Calculated results with some random noise added

approximate HSE06 run on monoclinic HfO2 [P21/c], N on O's site next to interstitial F (remark: N_O–F_i(+4) can rearrange into a lower defect; the host may rearrange around N_O–F_i(+4); N_O–F_i can rearrange into a lower defect; the host may rearrange around N_O(+6); N_O(+6) may not be converged; F_i(+1) can rearrange into a lower defect; F_i can rearrange into a lower defect) finished: pair binding energy for a Fermi level at the host's own trapped hole's level = 1.26 eV
approximate HSE06 run on α-quartz SiO2, S on O's site next to Zr on Si's site finished: neutral-state association energy = -0.13 eV
approximate HSE06 run on 4H-SiC [P63mc], P on the C site paired with interstitial C (remark: P_C–C_i(+3) has rearranged away from the named sites) finished: association energy for P_C(+1) + C_i(+2) → P_C–C_i(+3) = -0.85 eV
approximate HSE06 run on Si-I, nearest-neighbor pair of a vacancy on the Si site and Zn at a Si site finished: binding energy for Zn_Si(-2) + v_Si(0) → Zn_Si–v_Si(-2) = 1.36 eV
approximate HSE06 run on HfZrO4 [Pc], La substituting for Hf paired with the O vacancy, an ordered alloy finished: binding energy (positive if they attract) (Fermi level at mid-gap) = 1.2 eV
approximate HSE06 run on hexagonal GaN, nearest-neighbour configuration of F substituting for N and the Sc_Ga substitutional defect finished: defect-pair binding energy for F_N(0) + Sc_Ga(0) → F_N–Sc_Ga(0) = 0.34 eV
approximate HSE06 run on m-ZrO2, one Si atom in place of a host Zr atom next to Hf substituting for Zr finished: fixed-charge binding energy (q = 0) = 0.01 eV